ML-r²SCAN+rVV10 predicts that a-Si$_{0.76}$P$_{0.14}$Ti$_{0.1}$O$_{2.07}$ (remark: a learned potential made the glass) has a Young's modulus of 62 GPa.

ML-r²SCAN+rVV10 gives a-Sb$_{0.15}$Te$_{0.57}$Se$_{0.28}$ (remark: a learned potential made the glass) a Young's modulus of 19 GPa.